Values estimated by a neural network:

crystal; space group; case; functional; remark; result
LaZn2Ca2; P-3m1; -; ML-r²SCAN+rVV10; -; estimated band gap with spin-orbit coupling 0.00 eV
non-crystalline Nb15Si13.7Y2.5O68.8; -; -; ML-r²SCAN with HSE06's shift; "a learned potential made the glass; this method failed a lab check"; refractive index at 633 nm 1.830
TlCaIO6; P-31c; -; ML-r²SCAN; -; estimated least direct gap 2.24 eV
InCrSe2; Cm; T = 300 K; ML-r²SCAN; -; isochoric heat capacity 1.62 MJ/(m³ K)
Sr2MnHfSe5; Cmc21; -; ML-r²SCAN; -; largest longitudinal g 112 mV m/N
(10-10) CsNiI3 surface; P6_3/mmc; from the bulk band edges; ML-r²SCAN+U+rVV10; -; electron affinity 3.22 eV
double perovskite Sr2ZnUO6; -; -; ML-r²SCAN; -; vibrational free energy (200 K) 35.0 meV/atom
Am2GeTe; P6_3/mmc; -; ML-r²SCAN; -; interband ε2 (0.5 eV) 25.4
Fe2Se2S5; P-3m1; -; ML-r²SCAN+rVV10; -; largest atomic moment 2.99 μB
Mg2TiInSiSn3; R3; -; ML-r²SCAN; -; reflectance (550 nm) 62.6 %
α-Hg2Te2O7; -; neutral vacant tellurium site, Te-rich limit; ML-r²SCAN; -; change of net moment 0.01 μB
Ba2Zn5Co3; P-4m2; -; ML-r²SCAN; -; permittivity at 633 nm (ε2) 18.9